compound, space group, case, method, remark, result
EuNaPS₄, No. 11, "neutral sulfur-site vacancy (V_S), S-rich conditions", ML-r2SCAN+D4, -, formation energy 1.28 eV
Cu(100)/ML GeSe junction, -, -, ML-r2SCAN+rVV10 with HSE06 band edges, this method failed a lab check, n-type Schottky barrier 0.81 eV
Mg₂N₅Zr₃, No. 139, -, ML-r²SCAN, -, plasma energy ħω_p 3.82 eV
Pb₂Rb₂Te₃, No. 62, -, ML-r2SCANh, -, estimated electronic band gap 1.74 eV
trigonal CaMg₂As₂(0001) with a hexagonal V₂AlC(0001) overlayer, -, -, ML-r2SCAN+rVV10 with HSE06 band edges, this method failed a lab check, n-type Schottky barrier 0.29 eV
K4As2WI6O24, R-3, -, ML-r²SCAN, -, hole eff. mass 8.6 m_0
a-Nb₄₄Se₅₆, -, -, ML-r2SCAN+rVV10, a learned potential made the glass, mass density 5.88 g/cm³
Br₁₆Ti₇, No. 14, -, ML-r2SCAN+U+rVV10 and HSE06, -, εs 7.0
Na2ScIO6, R3, -, ML-r²SCAN, -, electron effective mass m* 0.77 m_0
SiTe₄Th(310) surface, No. 141, -, ML-r²SCAN, -, specific surface energy 0.22 J/m2
a-Ge₃₁Si₆S₆₃, -, -, an ML model of a learned potential, -, mass density 2.65 g/cm³
Au₂InMgSr, No. 119, -, ML-r²SCAN, -, modulus of elasticity in shear 18.2 GPa
a-B₀.₈₄Pb₀.₁Nb₀.₀₆O₀.₆₉₃N₀.₅₄₅, -, -, ML-r²SCAN, a learned potential made the glass, static relative permittivity 7.28
"InAs₁₋ₓPₓ (x = 0.3125)/AlAs₁₋ₓSbₓ (x = 0.3125) interface, strained to Cd₀.₅₆₂₅Mg₀.₄₃₇₅S (001)", -, -, ML-HSE06 + SOC, this method failed a lab check, CBM of AlAs₀.₆₈₇₅Sb₀.₃₁₂₅ relative to InAs₀.₆₈₇₅P₀.₃₁₂₅ 0.77 eV
triclinic Mg₂V₂O₇(001) with an orthorhombic TiSi(001) overlayer, -, -, ML-r2SCAN+rVV10 with HSE06 band edges, this method failed a lab check, n-type Schottky barrier 0.43 eV
Cu₂SiTe₃, No. 9, "manganese substitutional on copper (Mn_Cu), at the chemical potential limit most favorable to the defect", ML-r2SCAN+rVV10 with HSE06 band edges, further charges may be stable, formation energy for EF in the middle of the band gap 0.84 eV
FeGaY(213̄1) surface, No. 163, -, ML-r²SCAN, -, vacuum work function 3.48 eV
Y3ReO7, Amm2, at 300 K, ML-r²SCAN, -, kL (no isotope scattering) 2.83 W/mK
GeLaLiO₄, No. 82, magnesium substitutional on lanthanum (Mg_La), ML-r2SCAN with HSE06 band edges, further charges may be stable, acceptor ionization energy (−1/0) 1.49 eV
Ag₂BaS₄Sn, No. 23, -, ML-r2SCAN+rVV10, -, ΔEf -0.93 eV/atom
"Zn₀.₈₇₅Cd₀.₀₆₂₅Mg₀.₀₆₂₅S/GaAs₁₋ₓPₓ (x = 0.9375) interface, strained to GaAs (001)", -, -, ML-HSE06 + SOC, this method failed a lab check, VBM of Zn₀.₈₇₅Cd₀.₀₆₂₅Mg₀.₀₆₂₅S relative to GaAs₀.₀₆₂₅P₀.₉₃₇₅ -1.13 eV
ErOPZn, No. 129, -, ML-r²SCAN, -, incompressibility 94 GPa
BiAl0.75Ga0.25O3/Na0.5Ag0.5SbO3 on LaAlO3(001), -, -, an ML model of a dielectric-dependent hybrid + SOC, this method failed a lab check, VBM of BiAl₀.₇₅Ga₀.₂₅O₃ relative to Na₀.₅Ag₀.₅SbO₃ 0.24 eV
GaN(101̄0) covered by CoGa, -, -, ML-r²SCAN, -, interface energy E_int 1.43 J/m2